At the ML-r²SCAN level, Ba3Si6Pt2Rh14 (#139) shows an average linear thermal expansion coefficient at 300 K of 9.5 10⁻⁶/K.
According to ML-r²SCAN, quasi-harmonic to first order, Mn4B3N (#12) has an αV/3 at 300 K (r2SCAN) of 8.8 10⁻⁶/K.
At the ML-r²SCAN level, palladium arsenide (PdAs3) (#204) shows an average linear thermal expansion coefficient at 300 K of 9.7 10⁻⁶/K.
According to ML-r²SCAN, quasi-harmonic to first order, niobium chromium sulfide (Nb4CrS3) (#140) has an αV/3 at 300 K (r2SCAN) of 9.6 10⁻⁶/K.
At the ML-r²SCAN level, the V-Mo compound V3Mo4 (#71) shows an average linear thermal expansion coefficient at 300 K of 5.9 10⁻⁶/K.
According to ML-r²SCAN, GeRu2O5 (#14) has an average linear thermal expansion coefficient at 300 K of 4.7 10⁻⁶/K.
According to ML-r²SCAN, quasi-harmonic to first order, Zr3Sc3Ti6Bi2As6 (#70) has an αV/3 at 300 K (r2SCAN) of 10.0 10⁻⁶/K.
At the ML-r²SCAN level, chromium indium bismuth carbide (Cr8In3BiC4) (#60) shows an average linear thermal expansion coefficient at 300 K of 10.9 10⁻⁶/K.
At the ML-r²SCAN+rVV10 level, ordered InSb0.25P0.75 (#215) shows an average linear thermal expansion coefficient at 300 K of 4.9 10⁻⁶/K.
According to ML-r²SCAN, quasi-harmonic to first order, lanthanum nickel germanide (La5Ni2Ge5) (#12) has an αV/3 at 300 K (r2SCAN) of 12.4 10⁻⁶/K.
At the ML-r²SCAN+rVV10 level, ordered Al0.5In0.5Sb0.125As0.75P0.125 (#215) shows an average linear thermal expansion coefficient at 300 K of 4.8 10⁻⁶/K.
At the ML-r²SCAN level, MgZn4S3O2 (#119) shows an average linear thermal expansion coefficient at 300 K of 5.7 10⁻⁶/K.
According to ML-r²SCAN, Y3Hf8As4Rh15 (P2) has an average linear thermal expansion coefficient at 300 K of 8.6 10⁻⁶/K.
According to ML-r²SCAN, zirconium telluride (Zr5Te8) (#12) has an average linear thermal expansion coefficient at 300 K of 13.1 10⁻⁶/K.
According to ML-r²SCAN, Sc2IC4 (#119) has an average linear thermal expansion coefficient at 300 K of 11.8 10⁻⁶/K.
At the ML-r²SCAN, quasi-harmonic to first order level, BaLa3ScAl3Si4 (#109) shows an αV/3 at 300 K (r2SCAN) of 11.0 10⁻⁶/K.
According to ML-r²SCAN, tin iridium palladium oxide (SnIr2PdO8) (#123) has an average linear thermal expansion coefficient at 300 K of 4.3 10⁻⁶/K.
According to ML-r²SCAN, quasi-harmonic to first order, Nb4CrGe4Mo (#127) has an αV/3 at 300 K (r2SCAN) of 8.8 10⁻⁶/K.
According to ML-r²SCAN, quasi-harmonic to first order, ordered Ba0.75Ca0.25SnO3 (#55) has an αV/3 at 300 K (r2SCAN) of 8.5 10⁻⁶/K.
At the ML-r²SCAN level, the Y-Al-Ag-Sn compound Y15Al9Ag3Sn2 (#115) shows an average linear thermal expansion coefficient at 300 K of 11.9 10⁻⁶/K.
According to ML-r²SCAN, ordered Sr0.75Ca0.25S (#9) has an average linear thermal expansion coefficient at 300 K of 13.9 10⁻⁶/K.
According to ML-r²SCAN, Ba2Sr4Sm3Mg3N9 (#9) has an average linear thermal expansion coefficient at 300 K of 10.4 10⁻⁶/K.
At the ML-r²SCAN level, PdPO4·H2O (#15) shows an average linear thermal expansion coefficient at 300 K of 9.1 10⁻⁶/K.
At the ML-r²SCAN, quasi-harmonic to first order level, the Ag-Mg compound Ag4Mg (#198) shows an αV/3 at 300 K (r2SCAN) of 20.3 10⁻⁶/K.